Learned estimates of DFT results for known or invented materials (not simulated directly).

With ML-r²SCAN+U, we obtain for BaRe3(AlO3)4 (space group #5) a CB1–CB2 separation within the CBM spin channel of 0.10 eV.